Estimates, from a fitted model

Columns: ML-estimated elastic constant C44 [GPa]; ML-estimated total thermal conductivity [W/(m K)]
RhSc2: 7.7 14.7
Pr0.75Ce1.25O3: 51 2.42
ZrBr2.81Cl0.06: 8.9 1.04
Hf2Eu2O7: 94 2.76
PRuCr: 119 9.5
LuAu2Mg [No. 225]: 38.3 39.0
TiRh2: 106 16.5
Ga3Mg2P3O14: 33.7 3.00